{"formula": "AgMg on amorphous Al2O3", "xc": "ML-r²SCAN", "remark": "a learned potential made the glass; this method failed a lab check", "Φm,eff [eV]": 3.5}
{"formula": "Co3Al on amorphous Al2O3", "xc": "ML-r²SCAN", "remark": "a learned potential made the glass; this method failed a lab check", "Φm,eff [eV]": 4.1}
{"formula": "crystalline HfAlN₂ on a-Al₂O₃", "xc": "ML-r²SCAN", "remark": "a learned potential made the glass; this method failed a lab check", "Φm,eff [eV]": 3.4}
{"formula": "Tl₃W on a-HfO₂", "xc": "ML-r²SCAN", "remark": "a learned potential made the glass; this method failed a lab check", "Φm,eff [eV]": 3.9}
{"formula": "crystalline Ti₃LuN₄ on a-ZrO₂", "xc": "ML-r²SCAN", "remark": "a learned potential made the glass; this method failed a lab check", "Φm,eff [eV]": 3.6}
{"formula": "Cr3W on amorphous SiO2", "xc": "ML-r²SCAN", "remark": "a learned potential made the glass; this method failed a lab check", "Φm,eff [eV]": 4.0}
{"formula": "Ca₃Cu on a-SiO₂", "xc": "ML-r²SCAN", "remark": "a learned potential made the glass; this method failed a lab check", "Φm,eff [eV]": 3.0}
{"formula": "Pt3Ca on amorphous ZrO2 with 2 O/nm² between them", "xc": "ML-r²SCAN", "remark": "a learned potential made the glass; this method failed a lab check", "Φm,eff [eV]": 4.5}